Estimated by a model fitted to DFT

Crystal; Case; Method; Binding energy (positive if they attract) (Ba_Ca(0) + Te_F(+3) → Ba_Ca–Te_F(+3)) [eV]
fluorite CaF2; defect pair of a Ba dopant on a Ca site and a Te dopant on a F site (Ba_Ca–Te_F); surrogate HSE06 hybrid DFT; 0.8